Estimated by a model fitted to DFT

hexagonal La2O3 in P-3m1, As on La's site next to Ga on O's site
functional: ML-predicted DFT-HSE06
remark: shallow levels aren't counted
(4-/5-) thermodynamic transition level above the valence band edge: 4.99 eV

CuAu-I ordered InGaAs$_2$ in P$\bar{4}$m2, potassium–vacancy defect pair (K$_{\mathrm{In}}$–V$_{\mathrm{As}}$), ordered alloy
functional: ML-DFT-HSE06
binding energy of the complex for p-type limit, E$_F$ = E$_v$ (positive means attraction): 1.2 eV

wurtzite gallium nitride in P6$_3$mc, tin–nickel defect pair (Sn$_{\mathrm{Ga}}$–Ni$_{\mathrm{i}}$)
functional: surrogate DFT-HSE06
binding energy of the complex for (Sn$_{\mathrm{Ga}}$-Ni$_{\mathrm{i}}$)[3+] formed from Sn$_{\mathrm{Ga}}$[+] + Ni$_{\mathrm{i}}$[2+] (positive means attraction): -1.28 eV

β-silicon nitride in P6$_3$/m, diffusion of interstitial vanadium, q = +3
functional: ML-predicted DFT-r2SCAN
migration barrier: 0.74 eV

4H-SiC in P63mc, Lu on Si's site next to interstitial C
functional: estimated DFT-HSE06
remark: shallow levels aren't counted
(0/-) thermodynamic transition level above the valence band edge: 2.03 eV

zinc-blende InP in F-43m, Ga on P's site next to interstitial F
functional: ML-estimated DFT-HSE06
binding energy of the complex for (Ga$_{\mathrm{P}}$-F$_{\mathrm{i}}$)[3+] formed from Ga$_{\mathrm{P}}$[2+] + F$_{\mathrm{i}}$[+] (positive means attraction): 1.13 eV

anatase TiO2 in I41/amd, C on O's site next to interstitial Cu
functional: ML-estimated DFT-HSE06
remark: shallow levels aren't counted
(7+/5+) thermodynamic transition level above the valence band edge: 2.34 eV

CdTe in F-43m, Ru migration by the interstitial mechanism, zinc-blende, charge 0
functional: ML-estimated DFT-r2SCAN
migration barrier: 0.76 eV

polar orthorhombic hafnium oxide in Pca2$_1$, copper–vacancy pair moving on the hafnium sublattice, q = -6
functional: estimated DFT-HSE06
migration barrier: 2.38 eV

HfZrO4 in Pc, Na on Hf's site next to Sc on Hf's site, an ordered alloy
functional: estimated DFT-HSE06
remark: shallow levels aren't counted
(-/2-) thermodynamic transition level above the valence band edge: 1.33 eV

cubic zinc telluride, beryllium–vacancy defect pair (Be$_{\mathrm{Zn}}$–V$_{\mathrm{Te}}$)
functional: ML-DFT-HSE06
remark: shallow levels aren't counted
(2+/0) thermodynamic transition level above the valence band edge: 1.07 eV

wurtzite aluminum nitride in P6$_3$mc, selenium–chlorine defect pair (Se$_{\mathrm{N}}$–Cl$_{\mathrm{i}}$)
functional: estimated DFT-HSE06
remark: shallow levels aren't counted
(2+/+) thermodynamic transition level above the valence band edge: 2.61 eV

alpha-alumina in R$\bar{3}$c, lithium–tin defect pair (Li$_{\mathrm{Al}}$–Sn$_{\mathrm{Al}}$)
functional: ML-DFT-HSE06
binding energy of the complex for (Li$_{\mathrm{Al}}$-Sn$_{\mathrm{Al}}$)[0] formed from Li$_{\mathrm{Al}}$[-] + Sn$_{\mathrm{Al}}$[+] (positive means attraction): 0.8 eV

magnesium oxide in Fm$\bar{3}$m, fluorine–manganese defect pair (F$_{\mathrm{O}}$–Mn$_{\mathrm{i}}$)
functional: surrogate DFT-HSE06
remark: shallow levels aren't counted
(3+/2+) thermodynamic transition level above the valence band edge: 2.59 eV

beta-gallium oxide, molybdenum–nitrogen defect pair (Mo$_{\mathrm{Ga}}$–N$_{\mathrm{O}}$)
functional: estimated DFT-HSE06
binding energy of the complex for (Mo$_{\mathrm{Ga}}$-N$_{\mathrm{O}}$)[2+] formed from Mo$_{\mathrm{Ga}}$[2+] + N$_{\mathrm{O}}$[0] (positive means attraction): 1.14 eV

h-boron nitride, iron–molybdenum defect pair (Fe$_{\mathrm{B}}$–Mo$_{\mathrm{B}}$)
functional: ML-predicted DFT-HSE06
binding energy of the complex for neutral pair from neutral constituents (positive means attraction): 1.68 eV

monoclinic zirconia, aluminum–tantalum defect pair (Al$_{\mathrm{Zr}}$–Ta$_{\mathrm{Zr}}$)
functional: estimated DFT-HSE06
remark: shallow levels aren't counted
(2+/+) thermodynamic transition level above the valence band edge: 0.4 eV

cubic gallium antimonide, yttrium–chromium defect pair (Y$_{\mathrm{Ga}}$–Cr$_{\mathrm{i}}$)
functional: surrogate DFT-HSE06
remark: shallow levels aren't counted
(2+/+) thermodynamic transition level above the valence band edge: 0.03 eV

wurtzite BeO in P63mc, B on Be's site next to Cd on Be's site
functional: ML-DFT-HSE06
binding energy of the complex for E$_F$ = E$_v$ + E$_g$/2 (positive means attraction): 0.3 eV

diamond-cubic carbon in Fd$\bar{3}$m, diffusion of interstitial palladium, q = +1
functional: surrogate DFT-r2SCAN
migration barrier: 2.57 eV

α-quartz silica in P3$_2$21, sulfur–fluorine defect pair (S$_{\mathrm{O}}$–F$_{\mathrm{i}}$)
functional: ML-DFT-HSE06
binding energy of the complex for (S$_{\mathrm{O}}$-F$_{\mathrm{i}}$)[+] formed from S$_{\mathrm{O}}$[+] + F$_{\mathrm{i}}$[0] (positive means attraction): 3.21 eV

α-quartz GeO2 in P3121, Al on Ge's site next to Cu on Ge's site
functional: ML-DFT-HSE06
remark: shallow levels aren't counted
(2-/3-) thermodynamic transition level above the valence band edge: 4.24 eV

ZnSe in F-43m, P migration by the interstitial mechanism, zinc-blende, charge -1
functional: ML-predicted DFT-HSE06
migration barrier: 0.97 eV

bixbyite indium oxide in Ia$\bar{3}$, sodium–zinc defect pair (Na$_{\mathrm{In}}$–Zn$_{\mathrm{In}}$)
functional: estimated DFT-HSE06
remark: shallow levels aren't counted
(0/-) thermodynamic transition level above the valence band edge: 1.05 eV

zinc blende ZnS in F$\bar{4}$3m, arsenic–vacancy defect pair (As$_{\mathrm{Zn}}$–V$_{\mathrm{Zn}}$)
functional: surrogate DFT-HSE06
remark: shallow levels aren't counted
(2-/3-) thermodynamic transition level above the valence band edge: 3.14 eV

sinoite (disilicon dinitride oxide), carbon–titanium defect pair (C$_{\mathrm{N}}$–Ti$_{\mathrm{Si}}$)
functional: ML-DFT-HSE06
remark: shallow levels aren't counted
(0/-) thermodynamic transition level above the valence band edge: 2.36 eV

zinc blende SiGe, bromine–chromium defect pair (Br$_{\mathrm{Ge}}$–Cr$_{\mathrm{Si}}$), ordered alloy
functional: ML-predicted DFT-HSE06
binding energy of the complex for (Br$_{\mathrm{Ge}}$-Cr$_{\mathrm{Si}}$)[3+] formed from Br$_{\mathrm{Ge}}$[3+] + Cr$_{\mathrm{Si}}$[0] (positive means attraction): 0.77 eV

InGaZnO4 in P2/m, Li on Zn's site next to Na on Zn's site, an ordered alloy
functional: ML-estimated DFT-HSE06
binding energy of the complex for (Li$_{\mathrm{Zn}}$-Na$_{\mathrm{Zn}}$)[2-] formed from Li$_{\mathrm{Zn}}$[-] + Na$_{\mathrm{Zn}}$[-] (positive means attraction): -0.37 eV

2H-tungsten disulfide, niobium–nickel defect pair (Nb$_{\mathrm{W}}$–Ni$_{\mathrm{W}}$)
functional: estimated DFT-HSE06
binding energy of the complex for n-type limit, E$_F$ = E$_c$ (positive means attraction): -0.98 eV

c-silicon, phosphorus–manganese defect pair (P$_{\mathrm{Si}}$–Mn$_{\mathrm{i}}$)
functional: estimated DFT-HSE06
binding energy of the complex for (P$_{\mathrm{Si}}$-Mn$_{\mathrm{i}}$)[2+] formed from P$_{\mathrm{Si}}$[+] + Mn$_{\mathrm{i}}$[+] (positive means attraction): -0.32 eV

2H-molybdenum disulfide, boron–phosphorus defect pair (B$_{\mathrm{Mo}}$–P$_{\mathrm{Mo}}$)
functional: ML-DFT-HSE06
binding energy of the complex for neutral pair from neutral constituents (positive means attraction): 0.63 eV

rock salt zirconium nitride in Fm$\bar{3}$m, vanadium–vacancy pair moving on the zirconium sublattice
functional: ML-estimated DFT-r2SCAN
migration barrier: 3.77 eV